Estimated by a model fitted to DFT

compound & functional & W$_{sep}$ [J m⁻²] \\
\hline
tetragonal BaSrTi$_{2}$O$_{6}$ (110) [perovskite (100)] with a tetragonal Bi$_{2}$OS$_{2}$ (001) overlayer & ML-r2SCAN+rVV10 & 1.2 \\
trigonal Nd$_{2}$O$_{2}$Se (0001) with a hexagonal BaAgP (0001) overlayer & ML-r2SCAN+rVV10 & 0.4 \\